Surrogate-model predictions

Formula	Symmetry	System	Functional	Remark	(-4/-5) transition level below the conduction band [eV]
monoclinic HfO₂	No. 14	O–Nb complex (OHf–NbHf)	ML-estimated HSE06	shallow levels aren't counted	0.45